Machine-learning estimates for known or invented materials (not simulated directly)

When the SrSn₀.₅Hf₀.₅O₃–PbZrO₃ heterointerface on a (001) PrScO₃ substrate is calculated with an ML model of a dielectric-dependent hybrid+SOC (remark: this method failed a lab check), the valence-band edge of SrHf₀.₅Sn₀.₅O₃ above that of PbZrO₃ is -1.49 eV. When the AgO₄Se (0 1 0) surface (Pnma, No. 62) (from the bulk band edges) is calculated with ML-HSE06, the ionization energy is 8.96 eV. We ran ML-r²SCAN+rVV10 on Pd₂SbSr₂ (C2/c, No. 15) and found that its bulk modulus B is 61 GPa. We ran ML-r²SCAN+rVV10 on a WSe₂ (0001)/MgSe₂ (100) stack (remark: this method failed a lab check) and found that its ideal work of separation (W_sep) is 0.28 J m-2. When Lu4CoC (Cmc21) is calculated with ML-r²SCAN, the intraband plasma frequency is 1.57 eV. We ran ML-r²SCAN on the (001) surface of BaAg2Bi2 (P4/nmm) and found that its E_surf is 0.55 J m-2. When substitutional O on the P site (OP) in PRhSb (P2₁/c, No. 14) (in the growth that favours it most) is calculated with ML-r²SCAN with HSE06 band edges (remark: further charges may be stable), the ΔHf (EF = E_VBM + Eg/2) is 2.44 eV. We ran ML-r²SCAN with HSE06 band edges on a LaOs₂ contact on β-Ga₂O₃ (100) (remark: this method failed a lab check) and found that its electron barrier height is 0.10 eV. When C₂₀H₂₀I₂N₈ (P1̄, No. 2) is calculated with ML-DD-r²SCANH with spin-orbit coupling, the predicted Eg is 4.46 eV. We ran ML-r²SCAN+rVV10 with HSE06 band edges on Cu₂CdSiTe₄ (110) grown on ZnPdF₆ (011̄2) and found that its valence-band edge of Cu₂CdSiTe₄ above that of ZnPdF₆ is 3.16 eV. When the (0001) surface of La (P63/mmc) is calculated with ML-r²SCAN, the ΔE_ads(NH₃) at the r²SCAN level is -0.77 eV. When O vacancy (v(O)) diffusion in rock-salt CdO (ion charge: -2, path: the easiest) is calculated with ML-HSE06 on a learned potential's paths, the diffusion energy barrier is 1.22 eV. When the Pt₂Sb₃Tl (0 1 0) surface (Pm, No. 6) is calculated with ML-RPBE, the adsorption energy of atomic hydrogen at the GGA-RPBE level is 0.01 eV. We ran ML-HSE06 on substitutional Ca on the K site (CaK) in Bi₄Cu₃K₆S₁₂Tl (P1̄, No. 2) (remark: further charges may be stable) and found that its trap level Et − Ev (+/0) is 1.43 eV. When Pb (111) bonded to BaO (110) (rock salt type) is calculated with ML-r²SCAN+rVV10 with HSE06 band edges, the electron barrier height is 0.63 eV. We ran ML-r²SCAN on LuAu3O6 (P3121) and found that its r2SCAN electronic dielectric constant is 6.41.